Estimates for ideal, clean interfaces

surrogate r²SCAN+rVV10 gives the LaZn₅(0001)/YScO₃(110) interface (remark: this method failed a lab check: work of separation) a work per unit area to separate the interface into two free surfaces of 1.7 J m⁻².